Estimated by a model fitted to DFT

Q: What does surrogate r²SCAN+rVV10 give for tetragonal Zr₃Te(100)/tetragonal PrOCl(001) (remark: this method failed a lab check: work of separation)?
A: The work of separation is 0.77 J/m².

Task: estimate the surrogate r²SCAN+rVV10 result for tetragonal SrGa₄(112)/tetragonal InGaAs₂(100) [zincblende (110)] (remark: this method failed a lab check: work of separation).
Answer: work of separation 1.13 J/m²

Q: What does surrogate r²SCAN+rVV10 give for cubic CaO(100)/kesterite Cu₂ZnSnS₄(001)?
A: The work of separation is 0.96 J/m².

Q: What does surrogate r²SCAN+rVV10 give for B20 PdGa(110)/monoclinic Ta₂O₅(111) (remark: this method failed a lab check: work of separation)?
A: The work of separation is 0.89 J/m².

Task: estimate the surrogate r²SCAN+rVV10 result for hexagonal YCu₅(0001)/antifluorite Ir₂P(111).
Answer: work of separation 3.54 J/m²

Q: What does surrogate r²SCAN+rVV10 give for NiAs-type RhTe(101̄1)/cubic GaAs(111)B (remark: this method failed a lab check: work of separation)?
A: The work of separation is 1.4 J/m².

Q: What does surrogate r²SCAN+rVV10 give for Li(110) on Ni2Si(210) (Co2Si structure) (remark: this method has passed no lab check, and failed one on pairs that react)?
A: The work of separation is 2.35 J/m².

Task: estimate the surrogate r²SCAN+rVV10 result for cubic Cs₂TeCl₆(100)/SiC(111)A (F4̄3m).
Answer: work of separation 0.53 J/m²

Task: estimate the surrogate r²SCAN+rVV10 result for orthorhombic Mo₂C(101)/fcc Pt(110).
Answer: work of separation 5.03 J/m²

Q: What does surrogate r²SCAN+rVV10 give for orthorhombic LaRh(010)/cubic GaAs(110) (remark: this method failed a lab check: work of separation)?
A: The work of separation is 1.37 J/m².

Q: What does surrogate r²SCAN+rVV10 give for orthorhombic NiGe(001)/cubic TbHg(100)?
A: The work of separation is 3.1 J/m².

Task: estimate the surrogate r²SCAN+rVV10 result for Fm-3m BaF2(110) on Pnma MoO3(100).
Answer: work of separation 0.18 J/m²

Q: What does surrogate r²SCAN+rVV10 give for Pbca HfO2(011) on Pbcm CaNb2O4(010)?
A: The work of separation is 2.24 J/m².

Q: What does surrogate r²SCAN+rVV10 give for hexagonal Ti₂AlC(0001)/hexagonal LaBr₃(112̄0) (remark: this method failed a lab check: work of separation)?
A: The work of separation is 1.18 J/m².

Task: estimate the surrogate r²SCAN+rVV10 result for the LaInO₃(100)–Ti(0001) interface (remark: this method failed a lab check: a work of adhesion's change between two substrates).
Answer: work of separation 3.96 J/m²

Q: What does surrogate r²SCAN+rVV10 give for orthorhombic FeSe₂(001)/α-BiNbO₄(100)?
A: The work of separation is 1.26 J/m².

Q: What does surrogate r²SCAN+rVV10 give for orthorhombic Pd₇Se₄(110)/orthorhombic SrSn(111)?
A: The work of separation is 1.9 J/m².

Q: What does surrogate r²SCAN+rVV10 give for rutile IrO₂(110)/cubic AuZn(100)?
A: The work of separation is 3.27 J/m².

Task: estimate the surrogate r²SCAN+rVV10 result for Pbcn W2C(010) on Imm2 SrSi6N8(010) (remark: this method failed a lab check: work of separation).
Answer: work of separation 2.98 J/m²

Task: estimate the surrogate r²SCAN+rVV10 result for Pm-3m CsPbBr3(100) on P-31m BaSb2O6(11-20).
Answer: work of separation 0.62 J/m²

Q: What does surrogate r²SCAN+rVV10 give for R-3c TeO3(01-12) on Pnma SrCO3(101)?
A: The work of separation is 1.23 J/m².

Q: What does surrogate r²SCAN+rVV10 give for tetragonal AgYTe₂(100)/scheelite CaWO₄(112)?
A: The work of separation is 0.78 J/m².

Task: estimate the surrogate r²SCAN+rVV10 result for Cmcm TaB(010) on R-3m KNdS2(0001) (remark: this method failed a lab check: work of separation).
Answer: work of separation 0.66 J/m²

Q: What does surrogate r²SCAN+rVV10 give for L10 MnPt(110)/cubic SrO(100) (remark: this method failed a lab check: work of separation)?
A: The work of separation is 1.08 J/m².

Task: estimate the surrogate r²SCAN+rVV10 result for Fm-3m La(110) on Fm-3m NbN(100).
Answer: work of separation 2.35 J/m²

Task: estimate the surrogate r²SCAN+rVV10 result for orthorhombic HfSi₂(021)/tetragonal MnPd(110).
Answer: work of separation 3.18 J/m²

Task: estimate the surrogate r²SCAN+rVV10 result for tetragonal ZrH₂(101)/antifluorite Na₂Te(110) (remark: this method failed a lab check: work of separation).
Answer: work of separation 0.59 J/m²

Task: estimate the surrogate r²SCAN+rVV10 result for orthorhombic Pd₃S(001)/orthorhombic Rb₂ZnCl₄(010) (remark: this method failed a lab check: work of separation).
Answer: work of separation 0.48 J/m²

Task: estimate the surrogate r²SCAN+rVV10 result for tetragonal Ba₂Nb₅O₉(001)/orthorhombic PbZrO₃(001) (remark: this method failed a lab check: work of separation).
Answer: work of separation 2.61 J/m²

Task: estimate the surrogate r²SCAN+rVV10 result for bcc W(111)/hexagonal ZrNi₃(101̄0).
Answer: work of separation 4.63 J/m²

Q: What does surrogate r²SCAN+rVV10 give for bcc Cr(110)/cubic YPd₃(100)?
A: The work of separation is 3.9 J/m².

Q: What does surrogate r²SCAN+rVV10 give for P42/mnm MoO2(101) on Fm-3m Li2O(111) (remark: this method failed a lab check: work of separation)?
A: The work of separation is 1.27 J/m².